# Values estimated by a neural network

Calculations on a-SnO2/single-layer WS2 with ML-r²SCAN with hybrid band edges (remark: a learned potential made the glass; this method failed a lab check) yield an electron barrier of -1.85 eV.
With ML-r²SCAN with hybrid band edges, we obtain for a-Si0.7Al0.3O1.35Ga0.34/GaN (remark: a learned potential made the glass; this method failed a lab check) an electron barrier of 2.69 eV.
Calculations on a-Ga0.8Ca0.2O1.4/GaN with ML-r²SCAN with hybrid band edges (remark: a learned potential made the glass; this method failed a lab check) yield an electron barrier of 0.62 eV.
With ML-r²SCAN with hybrid band edges, we obtain for amorphous Mg0.7Al0.3O0.84N0.21 on monolayer MoTe2 (remark: a learned potential made the glass; this method failed a lab check) an electron barrier of 2.00 eV.
Calculations on a-Si0.8Y0.2O1.38Ti0.35/GaN with ML-r²SCAN with hybrid band edges (remark: a learned potential made the glass; this method failed a lab check) yield an electron barrier of 2.22 eV.
With ML-r²SCAN with hybrid band edges, we obtain for a-Hf0.9B0.1O1.42N0.35/GaN (remark: a learned potential made the glass; this method failed a lab check) an electron barrier of 1.49 eV.
Calculations on amorphous Tb0.9Ti0.1O1.55 on 4H-SiC with ML-r²SCAN with hybrid band edges (remark: a learned potential made the glass; this method failed a lab check; 4f levels left out) yield an electron barrier of 0.00 eV.
Calculations on a-B0.8Hf0.2O1.37N0.15/single-layer WSe2 with ML-r²SCAN with hybrid band edges (remark: a learned potential made the glass; this method failed a lab check) yield an electron barrier of 2.13 eV.
With ML-r²SCAN with hybrid band edges, we obtain for a-Y0.7Zr0.3O1.65/GaAs (remark: a learned potential made the glass; this method failed a lab check) an electron barrier of 1.83 eV.
With ML-r²SCAN with hybrid band edges, we obtain for a-LuTaO4/GaP (remark: a learned potential made the glass; this method failed a lab check) an electron barrier of 1.15 eV.
Calculations on amorphous Nd0.8Si0.2O1.6 on SiGe3 with ML-r²SCAN with hybrid band edges (remark: a learned potential made the glass; this method failed a lab check; 4f levels left out) yield an electron barrier of 2.67 eV.
Calculations on a-CaO/4H-SiC with ML-r²SCAN with hybrid band edges (remark: a learned potential made the glass; this method failed a lab check) yield an electron barrier of -0.60 eV.